Values estimated by a neural network for materials that may not exist

| crystal | symmetry | case | method | remark | result |
|---|---|---|---|---|---|
| Zn in hcp Co at 600 K | - | - | ML-r2SCAN meta-GGA | - | segregation free energy at grain boundaries (ΔF_seg) -0.13 eV |
| K0.5Na0.5NbO3/Ba0.5Pb0.5TiO3, strained to AgTaO3 (001) | - | - | an ML model of a dielectric-dependent hybrid + spin-orbit coupling | this method failed a lab check | valence band lineup (K0.5Na0.5NbO3 measured from Ba0.5Pb0.5TiO3) -0.96 eV |
| Fe2ReO5 | C2/c | - | ML-r2SCAN+U | without LO-TO splitting | maximum zone-center phonon frequency (no LO-TO splitting) 773 cm⁻¹ |
| Zn3Al2Se6 | R3 | neutral Se vacancy, Se-rich | ML-r2SCAN+rVV10 | - | energy of formation 3.14 eV |
| (001)-oriented PuNiO3 surface | C2/m, no. 12 | - | ML-r2SCAN+U | - | VBM depth below vacuum 5.33 eV |
| Mo host with Mn solute at T = 600 K | - | - | ML-r2SCAN meta-GGA | - | segregation free energy at grain boundaries (ΔF_seg) -0.39 eV |
| NaYO2 | P212121, no. 19 | interstitial Na | ML-HSE06 hybrid DFT | further charges may be stable | trap level Et − Ev (+1/0) 5.40 eV |
| Ni3Te4 | P63/m, no. 176 | - | ML-DFT (PBEsol) | - | electron-phonon resistivity at 300 K 47 μΩ·cm |